A fitted model's guesses for possibly hypothetical materials (not simulated directly):

Calculations on B₃Ca₄MgP₆ (space group Im3̄m) with ML-r²SCAN yield an absorptive part of the interband relative permittivity at 3 eV of 5.86.

Calculations on V₃H₁₄Pb₃C₁₀Cl₃O₁₀ (space group P1̄) with ML-r2SCAN+rVV10 yield a modulus of elasticity of 27.0 GPa.